Machine-learning estimates, not calculations

surrogate HSE06 run on silicon, interstitial F next to interstitial N finished: binding energy for E_F pinned at the valence band's top = 0.79 eV
ML-estimated HSE06 run on θ-Al2O3, Hf_Al substitution paired with interstitial Ni finished: E_B (neutral) = 0.75 eV
surrogate HSE06 run on 4H-SiC, Cl_Si-Ti_Si complex finished: binding energy (positive if they attract) (Cl_Si(-1) + Ti_Si(0) → Cl_Si–Ti_Si(-1)) = 0.67 eV
ML-predicted r2SCAN run on HfO2, Hf-site Ba with an adjacent Hf vacancy carrying total charge -6, polar orthorhombic finished: hopping barrier for long-range diffusion = 3 eV
estimated HSE06 run on wurtzite ZnO (P63mc), complex of interstitial Be and a single C interstitial at nearest-neighbour separation finished: complex binding energy with E_F at mid-gap = 0.14 eV
estimated HSE06 run on WSe2 (P63/mmc), migration of interstitial tantalum, bulk 2H, charge +2 finished: kinetic barrier to long-range diffusion = 1.85 eV
ML-HSE06 run on InGaZnO4 (P2/m), Re migration by the interstitial mechanism, ordered crystalline, charge +3 finished: diffusion barrier = 1.39 eV
estimated HSE06 run on BN (F-43m), Cd migration by the interstitial mechanism, zinc-blende, charge +2 finished: migration barrier = 1.9 eV
ML-predicted HSE06 run on anatase TiO2 (I41/amd), complex of lanthanum at a titanium site and the titanium vacancy finished: fixed-charge binding energy (q = -1) = 0.74 eV
estimated HSE06 run on β-Ga2O3, Br substituting for O next to interstitial Ga (remark: shallow levels aren't counted) finished: ε(+4/+2) − E_V = 3.25 eV
surrogate HSE06 run on cubic GaAs, complex of zirconium replacing a gallium atom and a N_i interstitial finished: binding energy (positive if they attract) (Zr_Ga(+1) + N_i(-1) → Zr_Ga–N_i(0)) = 0.92 eV
estimated HSE06 run on β-Si3N4 (P63/m), Ca on Si's site next to Hf on Si's site (remark: shallow levels aren't counted) finished: E(+1/0) − E_VBM = 0.28 eV
estimated HSE06 run on Hf0.5Zr0.5O2 in hafnia's polar orthorhombic form, with Hf and Zr in alternate (001) planes, one Be atom in place of a host Hf atom next to B substituting for Zr (remark: shallow levels aren't counted) finished: thermodynamic charge transition level (-1/-3) from the valence band = 1.74 eV
ML-predicted HSE06 run on ZnSe (F-43m), interstitial Cr atom in the 0 charge state, zinc-blende finished: migration barrier = 0.63 eV
ML-predicted HSE06 run on α-quartz GeO2, Mn on Ge's site next to interstitial F (remark: shallow levels aren't counted) finished: ε(+1/0) − E_V = 0.93 eV
ML-HSE06 run on germanium, Zn substituting for Ge next to Pt substituting for Ge (remark: shallow levels aren't counted) finished: thermodynamic 0/-1 level above the valence band = 0.15 eV